Ac8Zn2Sn [C2/m] by ML-r2SCAN → longitudinal sound speed 2.4 km/s
Ag24 Li1 Mg9 Pd2 Zr1 [C2] by ML-r2SCAN → longitudinal sound speed 4.0 km/s
F6 Fr2 Na1 Sc1 [Fm-3m] by ML-r2SCAN → longitudinal sound speed 3.6 km/s
ErCr3RuW3 [C2/m] by ML-r2SCAN → longitudinal sound speed 4.8 km/s